Predictions of a model fitted to DFT for known or invented materials (not simulated directly).

formula; space group; method; interband ε2 at 1.5 eV
CdNb2Ta6Dy4; No. 147; ML-r2SCAN meta-GGA; 29.0
Y3Ir2Si4; C2/m; ML-r2SCAN meta-GGA; 19.3
Cr2USi2; No. 139; ML-r2SCAN meta-GGA; 22.8
Pt2PdGd3Pr3; No. 99; ML-r2SCAN meta-GGA; 25.5
Pd2Ca3P7; No. 166; ML-r2SCAN meta-GGA; 9.4
Pt3Rh3Zr2; No. 47; ML-r2SCAN meta-GGA; 23.8
Sr5Ir5Os4Au3; R-3m; ML-r2SCAN meta-GGA; 29.6
CeTi3Mn11ZnMo; I41/amd; ML-r2SCAN meta-GGA; 34.5
Cu3PdMg2Sb2; No. 1; ML-r2SCAN meta-GGA; 16.2
GaRh2LaP; No. 129; ML-r2SCAN meta-GGA; 17.0
Sr2Pd4SiGa3; P-4m2; ML-r2SCAN meta-GGA; 20.1
LiIr4La2As3; No. 64; ML-r2SCAN meta-GGA; 20.2
CuLa2S4; No. 11; ML-r2SCAN meta-GGA; 0.77
CuAg6Sc; No. 225; ML-r2SCAN meta-GGA; 22.0
PbSc3B; No. 221; ML-r2SCAN meta-GGA; 18.3
Cu4Ga2Al4Zr2Hf5; No. 1; ML-r2SCAN meta-GGA; 25.6
La6Sb2TeSe3; No. 12; ML-r2SCAN+rVV10; 2.14
Ba4CaB3As6; Im-3m; ML-r2SCAN meta-GGA; 1.70
Ba3Zn2Ga4Fe2Cu4; C2/m; ML-r2SCAN meta-GGA; 22.7
Bi4ScLa2Ca; No. 10; ML-r2SCAN+rVV10; 10.8
La4CoSb2; I4/mmm; ML-r2SCAN+rVV10; 12.5
TaTe5; No. 63; ML-r2SCAN meta-GGA; 13.1
Pd4Ba3Te2As2; No. 164; ML-r2SCAN+rVV10; 7.2
PtNiSc2; No. 139; ML-r2SCAN meta-GGA; 9.3